Estimated by a model fitted to DFT

estimated r²SCAN+rVV10 predicts that TaMoN(001)/KCl(110) (remark: this method failed a lab check: work of separation) has a work of separation of 0.54 J/m².

estimated r²SCAN+rVV10 gives Pt2B(0001)/TaAs2(10-1) a work of separation of 2.29 J/m².

estimated r²SCAN+rVV10 gives Pnma Cr3C2(001) on Fdd2 Ag2O3(010) (remark: this method failed a lab check: work of separation) a work of separation of 7.57 J/m².

estimated r²SCAN+rVV10 predicts that Fm-3m TbTe(100) on F-43m InP(100) (remark: this method failed a lab check: work of separation) has a work of separation of 1.27 J/m².

estimated r²SCAN+rVV10 predicts that CaAg(010)/YPO4(110) (remark: this method failed a lab check: work of separation) has a work of separation of 0.92 J/m².

estimated r²SCAN+rVV10 predicts that MgAl2O4(111)/LuNbO4(110) has a work of separation of 2.4 J/m².

estimated r²SCAN+rVV10 predicts that Cr5B3(001)/CrB4(101) has a work of separation of 5.69 J/m².

estimated r²SCAN+rVV10 predicts that LaRu2(110)/perovskite CaSnO3(001) (remark: this method failed a lab check: work of separation) has a work of separation of 2.81 J/m².